Estimates, from a fitted model

For each compound: ML-estimated coefficient of thermal conductivity [W/(m K)]; ML-estimated Debye temperature [kelvin]; ML-estimated enthalpy of formation ΔH_f [eV/atom]; ML-estimated modulus of rigidity [GPa]
cubic GdNiSb: 2.6 300 -0.95 52
K₃Yb₂YAu₅F₂₇: 1.0 196 -2.44 13.1
GdZn₄P₁₂: 2.8 391 -0.45 44.3
K₁₀Ta₃F₂₅: 1.1 260 -3.33 14.6
Cd(TbTe₂)₂: 1.2 164 -1.29 16.4
NaMg₂Bi₂: 2.0 176 -0.42 14.3
Ba₀.₇₀₂₈Ca₀.₃₀₁₂Mg₀.₉₈₂Fe₀.₀₁₁Mn₀.₀₀₃C₂O₆: 2.9 445 -2.43 37.7
Cs₃Bi₂Cl₃O₆: 0.66 148 -1.32 9.0
Cu₁₇Se₁₈: 12 219 -0.19 18.1
LaAl₄P₁₂: 3.1 453 -0.59 46.5
ZnSnAs₀.₈₄P₁.₁₆: 3.3 317 -0.28 36.8
HgMn₆.₈₅Sr₀.₁₅O₁₂: 3.6 460 -1.88 62
Cd₂Bi: 14 114 0.01 9.9
BaIn₂GeSe₆: 0.54 191 -0.95 16.6
Sn3GeSe4: 0.9 191 -0.42 17.0
K₃SmSe₃: 1.3 182 -1.68 11.2